Estimates, from a fitted model

# ML-estimated lattice parameter a [nm]; ML-estimated incompressibility [GPa]
Cu2Ta (#139) | 0.3499 172
GaKCs2Br6 (#139) | 1.083 13.2
Bi2Al2Se7 (#227) | 0.915 38.5
LiK3Te2S9 (#194) | 0.775 19.3
Nb3P (#86) | 1.030 205
Al8Sr19O7 (#225) | 0.6192 46.4
PtRbSb (#139) | 0.669 42.2
NdKH2S2O9 (#154) | 0.690 40.3
CoAg3C2IO6 (Fd-3) | 1.138 51
PtCu2 (P6/mmm) | 0.3210 188
La0.91Sr1.09MnO4 (#139) | 0.3888 127
NASICON Hf2Na4Si3O12 | 0.909 99
V4CsSe8O24F (#79) | 1.175 30.6
V7Fe3B8 (P6/mmm) | 0.5755 258
Cs3FeF6 (I41/a) | 0.912 28.5
SnSrRb2Se4 (#121) | 0.861 19.6
Pb0.9Sn0.1F2 (#225) | 0.658 58
Al6Rb10Ge3 (#136) | 0.876 17.6
FeCu1.75P1.4As0.6 (I4/mmm) | 0.5083 119
Lu2CdTe4 (#82) | 1.071 40.9
Ge4SiRh6 (#194) | 0.653 179
Pd8Cd (#139) | 0.679 172
BiTlRb2F6 (#225) | 0.882 29.5
Sn13Pt4Ce3 (#223) | 0.759 91
Zr1.53Ti3.47Sn3 (P63/mcm) | 0.753 108
Ir6LaGe4 (#187) | 0.726 212
PdVAg3S3 (#160) | 0.827 55
O6AgSb (Fm-3m) | 0.736 36.4
SrZn2Si1.4Ge0.6 (#139) | 0.4373 63
Pt0.95Mg0.05 (#225) | 0.5504 273
TiBr0.0097N0.9603O0.23 (Fm-3m) | 0.5913 260
LaK3Cl6 (#225) | 1.049 16.7